Surrogate-model predictions

ML-predicted DFT-HSE06 predicts that C on O's site next to interstitial Cl in alpha-Al2O3 (space group R-3c) has a pairing energy (> 0 is attractive) for neutral defects of 2.41 eV.